Surrogate-model predictions

ML-r²SCAN+rVV10 run on P4/mmm CoPt(100) on I4/mmm KrF2(101) (remark: this method failed a lab check: work of separation) finished: separation work = 3.81 J/m^2
ML-r²SCAN+rVV10 run on cubic ScNiSb(110)/cubic CaSe(100) stack finished: separation work = 0.69 J/m^2
ML-r²SCAN+rVV10 run on monoclinic MoO2(10-1)/monoclinic MgV2O6(001) stack (remark: this method failed a lab check: work of separation) finished: separation work = 0.37 J/m^2
ML-r²SCAN+rVV10 run on NaCl-type HgPo(100)/cubic BP(100) stack (remark: this method failed a lab check: work of separation) finished: separation work = 1.94 J/m^2
ML-r²SCAN+rVV10 run on Cu3Au-type HfIr3(100)/cubic MgSe2(100) stack (remark: this method failed a lab check: work of separation) finished: separation work = 2.91 J/m^2
ML-r²SCAN+rVV10 run on cubic CoSi(100)/monoclinic Ni3Sn4(001) stack finished: separation work = 2.42 J/m^2
ML-r²SCAN+rVV10 run on interface between Au(111) and MnP-structured NiGe(210) (remark: this method has passed no lab check, and failed one on pairs that react) finished: ideal work of separation (W_sep) = 2.09 J/m^2
ML-r²SCAN+rVV10 run on tetragonal CuAlSe2(101)/rhombohedral Ga2O3(10-11) stack finished: separation work = 0.83 J/m^2
ML-r²SCAN+rVV10 run on CsCl-type YbPd(111)/cubic C(111) stack (remark: this method failed a lab check: work of separation) finished: separation work = 3.44 J/m^2
ML-r²SCAN+rVV10 run on hexagonal close-packed Lu(0001)/rhombohedral KYS2(0001) stack (remark: this method failed a lab check: work of separation) finished: separation work = 0.23 J/m^2
ML-r²SCAN+rVV10 run on tetragonal ZrAl3(001)/CaCu5-type YCo5(11-21) stack finished: separation work = 4.08 J/m^2
ML-r²SCAN+rVV10 run on orthorhombic Ca3SiO(100)/cubic RbCl(110) stack finished: separation work = 0.52 J/m^2
ML-r²SCAN+rVV10 run on tetragonal GeO2(110)/rhombohedral MgCN2(01-12) stack finished: separation work = 0.73 J/m^2
ML-r²SCAN+rVV10 run on tetragonal TiH2(101)/α-V3S(101) stack finished: separation work = 2.68 J/m^2
ML-r²SCAN+rVV10 run on hexagonal NbAu2(11-20)/hexagonal Tc(0001) stack finished: separation work = 4.39 J/m^2
ML-r²SCAN+rVV10 run on tetragonal Ta5Si3(110)/monoclinic TaSe3(001) stack finished: separation work = 2.47 J/m^2
ML-r²SCAN+rVV10 run on P4/mmm MnIr(110) on P6222 NbSi2(10-11) finished: separation work = 3.99 J/m^2
ML-r²SCAN+rVV10 run on Fm-3m PtIn2(111) on P42/mnm MgF2(100) (remark: this method failed a lab check: work of separation) finished: separation work = 0.28 J/m^2
ML-r²SCAN+rVV10 run on interface between Au(111) and Zr-terminated orthorhombic perovskite-structured SrZrO3(101) (remark: this method failed a lab check: a work of adhesion's change between two substrates) finished: ideal work of separation (W_sep) = 1 J/m^2
ML-r²SCAN+rVV10 run on cubic Cu3Au(110)/tetragonal NiSi3P4(100) stack (remark: this method failed a lab check: work of separation) finished: separation work = 2.01 J/m^2
ML-r²SCAN+rVV10 run on Pm-3n Cr3Si(110) on Pnma CaSnO3(100) (remark: this method failed a lab check: work of separation) finished: separation work = 3.29 J/m^2
ML-r²SCAN+rVV10 run on hexagonal PbI2(0001)/rhombohedral La2GeI2(0001) stack finished: separation work = 0.19 J/m^2
ML-r²SCAN+rVV10 run on body-centered cubic Mo(110)/cubic Laves phase NdMg2(110) stack finished: separation work = 2.91 J/m^2
ML-r²SCAN+rVV10 run on P4/mmm MnGa(001) on I4/mmm Pt2Si(101) finished: separation work = 3.41 J/m^2
ML-r²SCAN+rVV10 run on tetragonal PdHg(110)/CaF2-type NiSi2(111) stack finished: separation work = 2.14 J/m^2
ML-r²SCAN+rVV10 run on I4/mmm TiGa3(112) on I4/mmm Pt2Si(112) finished: separation work = 2.86 J/m^2
ML-r²SCAN+rVV10 run on interface between Be(0001) and N-terminated ε-Fe2N-structured Ta2N(11−21) (remark: this method has passed no lab check, and failed one on pairs that react) finished: ideal work of separation (W_sep) = 2.68 J/m^2
ML-r²SCAN+rVV10 run on Fm-3m LiI(110) on R-3 ZnGeO3(0001) finished: separation work = 0.69 J/m^2
ML-r²SCAN+rVV10 run on MAX-phase V2GaC(10-10)/tetragonal SnO2(100) stack (remark: this method failed a lab check: work of separation) finished: separation work = 1.65 J/m^2
ML-r²SCAN+rVV10 run on interface between AgMg(110) and monoclinic tungsten trioxide-structured WO3(001) (remark: this method failed a lab check: a work of adhesion's change between two substrates) finished: ideal work of separation (W_sep) = 1.43 J/m^2
ML-r²SCAN+rVV10 run on Pnma Cr3C2(001) on R-3m Sr3V2O8(01-15) (remark: this method failed a lab check: work of separation) finished: separation work = 1.66 J/m^2
ML-r²SCAN+rVV10 run on cubic YPt3(100)/tetragonal Ti5Te4(110) stack finished: separation work = 2.25 J/m^2